Task: estimate the ML-r2SCAN and r2SCAN+rVV10 result for As2SeS2 (space group R-3m).
Answer: ε$_{∞}$ 22.9

Task: estimate the ML-r2SCAN+rVV10 with HSE06 band edges result for a La(100) [Fm$\bar{3}$m]/AlF$_{3}$(10$\bar{1}$1) [R$\bar{3}$c] stack (remark: this method failed a lab check).
Answer: E$_{c}$ − E$_{F}$ at the interface 2.12 eV

Task: estimate the ML-r2SCAN+rVV10 with HSE06 band edges result for a Sb-on-In antisite in indium lutetium antimonide (InLu$_{3}$Sb$_{4}$) (space group P$\bar{4}$3m) (remark: further charges may be stable).
Answer: donor level (0/+) above E$_{v}$ 0.53 eV

Q: What does ML-r2SCAN meta-GGA give for melt-quenched amorphous Sn–Si–Zn–O (20.3 at.% Sn, 9.8 at.% Si, 4.9 at.% Zn and 65 at.% O) (remark: a learned potential made the glass)?
A: The zero-frequency dielectric constant is 11.1.

Q: What does ML-r2SCAN+rVV10 give for the Ti$_{4}$GeSb$_{7}$ (010) surface (space group Pm)?
A: The vacuum work function is 4.52 eV.

Task: estimate the ML-r2SCAN meta-GGA result for a Bi$_{3}$Tc gate electrode on SiO$_{2}$ (remark: a learned potential made the glass).
Answer: W$_{sep}$ (unrelaxed) 0.04 J/m2

Task: estimate the ML-r2SCAN+rVV10 with HSE06 band edges result for an Ir$_{3}$Si$_{4}$(100) [Pnma]/BiS$_{2}$(110) [C2/m] stack (remark: this method failed a lab check).
Answer: E$_{c}$ − E$_{F}$ at the interface 0.48 eV

Q: What does ML-r2SCAN meta-GGA give for a Pb$_{3}$Si gate electrode on HfO$_{2}$ (remark: a learned potential made the glass)?
A: The W$_{sep}$ (unrelaxed) is 0.39 J/m2.

Q: What does ML-r2SCAN+rVV10 give for Y2NCl3 (space group Pbcn)?
A: The κ$_{L}$ (avg., isotopically pure, 300 K, r2SCAN-BTE) is 2.03 W/(m K).

Q: What does ML-r2SCAN meta-GGA give for melt-quenched amorphous AsSbTeS (atomic ratio As:Sb:Te:S = 2:21:49:28) (remark: a learned potential made the glass)?
A: The zero-frequency dielectric constant is 32.1.

Task: estimate the ML-DFT (PBEsol) result for gold phosphide (AuP$_{3}$) (space group Pmmn).
Answer: estimated energy gap 0.00 eV

Task: estimate the ML-r2SCAN meta-GGA result for the Ni-Pt-Au compound NiPt$_{8}$Au$_{2}$ (space group C2/m).
Answer: formation energy per atom 0.00 eV atom⁻¹